Neither calculated nor measured, every value below is a machine-learned model's estimate of what the named method would find. Some random noise has been added.

In ML-r²SCAN, the segregation energy (minimum dopant energy over interface sites minus its energy within the semiconductor) associated with interstitial Mn at an interface site in the a-Al$_{0.9}$Mg$_{0.1}$O$_{1.45}$/SiGe(001) stack (remark: an idealized interface; a learned potential made the glass) is about -0.07 eV.
The table lists the ML-r²SCAN bulk-to-interface segregation energy for the MoNi$_{4}$/Si(111) interface with a single Sc interstitial (remark: an idealized interface) as -3.9 eV.
Evaluating the segregation energy (negative when the best interface site is more stable than a site inside the semiconductor) for the O_i defect at the interface of W (bcc) on SiGe(110) (remark: an idealized interface) with ML-r²SCAN gives -1.0 eV.
As for an interface between TiSi and Ge(111) containing the Mn_i defect (remark: an idealized interface), the segregation energy (final minus initial energy as the dopant leaves the semiconductor interior for the best interface site) with ML-r²SCAN comes out at -2.6 eV.
